Estimates for ideal, clean interfaces

Q: What does surrogate r2SCAN+rVV10 give for ZrTe(10-11) (P-6m2)/CaNb₂O₄(010) (Pbcm) (remark: this method failed a lab check: work of separation)?
A: The interfacial work of separation is 0.9 J m⁻².

Task: estimate the surrogate r2SCAN+rVV10 result for Pnma TiSi(110) on Cmcm SnSe(111) (remark: this method failed a lab check: work of separation).
Answer: interfacial work of separation 1.4 J m⁻²

Q: What does surrogate r2SCAN+rVV10 give for TiSi₂(021) (Cmcm)/In(001) (I4/mmm)?
A: The interfacial work of separation is 1.42 J m⁻².

Task: estimate the surrogate r2SCAN+rVV10 result for R-3m GaGeTe(0001) on I4/mmm Ba2ZrO4(001).
Answer: interfacial work of separation 0.32 J m⁻²

Q: What does surrogate r2SCAN+rVV10 give for ScAl₃(100) (Pm-3m)/PbClF(001) (P4/nmm) (remark: this method failed a lab check: work of separation)?
A: The interfacial work of separation is 0.88 J m⁻².

Q: What does surrogate r2SCAN+rVV10 give for Pt₂Ge₃(100) (Pnma)/Li₂Te(110) (Fm-3m) (remark: this method failed a lab check: work of separation)?
A: The interfacial work of separation is 0.97 J m⁻².

Task: estimate the surrogate r2SCAN+rVV10 result for Nb₅Se₄(100) (I4/m)/Li₂S(111) (Fm-3m) (remark: this method failed a lab check: work of separation).
Answer: interfacial work of separation 0.2 J m⁻²

Q: What does surrogate r2SCAN+rVV10 give for AlNbO₄(001) (C2/m)/GeO₂(110) (P4₂/mnm)?
A: The interfacial work of separation is 1.07 J m⁻².

Q: What does surrogate r2SCAN+rVV10 give for Rh(110) (Fm-3m)/KErS₂(0001) (R-3m) (remark: this method failed a lab check: work of separation)?
A: The interfacial work of separation is 0.65 J m⁻².

Q: What does surrogate r2SCAN+rVV10 give for I4/mcm W5Si3(100) on P42/mnm MoO2(001)?
A: The interfacial work of separation is 2.85 J m⁻².

Task: estimate the surrogate r2SCAN+rVV10 result for PdSi(111) (Pnma)/NbGe₂(10-10) (P6₂22).
Answer: interfacial work of separation 2.61 J m⁻²

Q: What does surrogate r2SCAN+rVV10 give for GaN(11−20) (wurtzite type) with a Ta(110) overlayer (remark: this method failed its lab check)?
A: The interfacial work of separation is 3.2 J m⁻².

Task: estimate the surrogate r2SCAN+rVV10 result for P63/mmc Hf(0001) on P-3m1 Li2CeP2(0001) (remark: this method failed a lab check: work of separation).
Answer: interfacial work of separation 2.04 J m⁻²

Q: What does surrogate r2SCAN+rVV10 give for MgAu(110) (Pm-3m)/La₂SiO₅(010) (P2₁/c) (remark: this method failed a lab check: work of separation)?
A: The interfacial work of separation is 0.91 J m⁻².

Task: estimate the surrogate r2SCAN+rVV10 result for Zr(0001) (P6₃/mmc)/Mg₂PN₃(100) (Cmc2₁) (remark: this method failed a lab check: work of separation).
Answer: interfacial work of separation 1.95 J m⁻²

Q: What does surrogate r2SCAN+rVV10 give for Ba₂NF(0001) (R-3m)/TlSbTe₂(01-12) (R-3m)?
A: The interfacial work of separation is 0.45 J m⁻².

Task: estimate the surrogate r2SCAN+rVV10 result for KBr(100) (Fm-3m)/CdZnTe₂(001) (P-4m2) [zincblende (100)].
Answer: interfacial work of separation 0.32 J m⁻²

Task: estimate the surrogate r2SCAN+rVV10 result for BeSe(110) (F-43m)/Rh₂O₃(001) (Pbcn).
Answer: interfacial work of separation 2 J m⁻²

Q: What does surrogate r2SCAN+rVV10 give for TiSi₂(111) (C49 structure) with a CoAl(110) overlayer (remark: this method has passed no lab check, and failed one on pairs that react)?
A: The interfacial work of separation is 3.12 J m⁻².

Task: estimate the surrogate r2SCAN+rVV10 result for BP(111)B (F-43m)/CuScO₂(10-10) (P6₃/mmc).
Answer: interfacial work of separation 1.15 J m⁻²

Q: What does surrogate r2SCAN+rVV10 give for K₂PdCl₆(111) (Fm-3m)/MgAl₂Se₄(0001) (R-3m)?
A: The interfacial work of separation is 0.25 J m⁻².

Q: What does surrogate r2SCAN+rVV10 give for V₃Sn(100) (Pm-3n)/YAg(110) (Pm-3m)?
A: The interfacial work of separation is 2.58 J m⁻².

Task: estimate the surrogate r2SCAN+rVV10 result for LaGaO₃(010) (orthorhombic perovskite type) with an Al₃Sc(111) overlayer (remark: this method failed a lab check: a work of adhesion's change between two substrates).
Answer: interfacial work of separation 2.62 J m⁻²

Task: estimate the surrogate r2SCAN+rVV10 result for Ag(110) (Fm-3m)/K₂SnCl₆(111) (Fm-3m) (remark: this method failed a lab check: work of separation).
Answer: interfacial work of separation 0.53 J m⁻²

Task: estimate the surrogate r2SCAN+rVV10 result for Cmcm Zr3AlN(001) on P63/mmc Ti(0001).
Answer: interfacial work of separation 3.73 J m⁻²

Q: What does surrogate r2SCAN+rVV10 give for RuB₂(001) (Pmmn)/ThNi₂(0001) (P6/mmm)?
A: The interfacial work of separation is 4.82 J m⁻².

Task: estimate the surrogate r2SCAN+rVV10 result for CuCl(111)A (F-43m)/BaSe₃(100) (P-42₁m).
Answer: interfacial work of separation 0.96 J m⁻²

Task: estimate the surrogate r2SCAN+rVV10 result for Pm-3m ScPt(110) on Fm-3m Fe3Al(110).
Answer: interfacial work of separation 3.22 J m⁻²

Task: estimate the surrogate r2SCAN+rVV10 result for P63/mmc Be(0001) on P21/m TaSe3(10-1).
Answer: interfacial work of separation 0.38 J m⁻²

Q: What does surrogate r2SCAN+rVV10 give for Hf(10-10) (P6₃/mmc)/PdCoO₂(01-15) (R-3m)?
A: The interfacial work of separation is 4.97 J m⁻².

Q: What does surrogate r2SCAN+rVV10 give for Ru₅Si₃(010) (Pbam)/Si₃Ge(112) (P-4m2) [diamond structure (110)] (remark: this method failed a lab check: work of separation)?
A: The interfacial work of separation is 4.36 J m⁻².

Q: What does surrogate r2SCAN+rVV10 give for Au(110) (Fm-3m)/Pd₃Te₂(110) (Cmcm)?
A: The interfacial work of separation is 1.9 J m⁻².